Machine-learning estimates, not calculations

At the ML-HSE06 level, the complex formed by a Ba atom occupying a Ga lattice site and an O atom occupying a P lattice site in GaP (remark: shallow levels aren't counted) shows a trap level Et − Ev (−/2−) of 1.85 eV. According to estimated HSE06, the complex formed by a Lu atom occupying a Hf lattice site and C at an interstitial site in monoclinic HfO2 (remark: shallow levels aren't counted) has a trap level Et − Ev (−/2−) of 3.86 eV. At the ML-HSE06 level, the complex formed by a Br atom occupying a Te lattice site and an Y atom occupying a Cd lattice site in CdTe (remark: shallow levels aren't counted) shows a trap level Et − Ev (2+/0) of 1.36 eV. According to estimated HSE06, the complex formed by a Na atom occupying a Si lattice site and N at an interstitial site in 4H-SiC [P63mc] (remark: shallow levels aren't counted) has a trap level Et − Ev (2−/3−) of 3 eV. According to ML-HSE06, the complex formed by a Te atom occupying an O lattice site and C at an interstitial site in MgO (remark: shallow levels aren't counted) has a trap level Et − Ev (+/0) of 3.39 eV. According to estimated HSE06, Hf on Ga's site next to interstitial Co in wurtzite GaN [P63mc] (remark: shallow levels aren't counted) has a trap level Et − Ev (+/0) of 3.1 eV. At the ML-predicted HSE06 level, the complex formed by a Si atom occupying an O lattice site and a Te atom occupying an O lattice site in fluorite CeO2 (remark: shallow levels aren't counted) shows a trap level Et − Ev (4+/2+) of 2.09 eV. At the ML-predicted HSE06 level, In on Al's site next to interstitial F in alpha-Al2O3 [R-3c] (remark: shallow levels aren't counted) shows a trap level Et − Ev (+/0) of 0.74 eV. At the estimated HSE06 level, the complex formed by a F atom occupying an O lattice site and Fe at an interstitial site in alpha-quartz SiO2 (remark: shallow levels aren't counted) shows a trap level Et − Ev (+/0) of 4.98 eV. At the ML-HSE06 level, the complex formed by a C atom occupying a N lattice site and a Sn atom occupying an Al lattice site in AlN (remark: shallow levels aren't counted) shows a trap level Et − Ev (4+/+) of 0.05 eV. At the estimated HSE06 level, the complex formed by an Al atom occupying a Zr lattice site and a Si atom occupying a Zr lattice site in monoclinic ZrO2 [P21/c] (remark: shallow levels aren't counted) shows a trap level Et − Ev (0/−) of 1.01 eV. According to ML-estimated HSE06, the complex formed by a Ti atom occupying a Si lattice site and a Zn atom occupying a Si lattice site in beta-Si3N4 (remark: shallow levels aren't counted) has a trap level Et − Ev (−/2−) of 1.42 eV.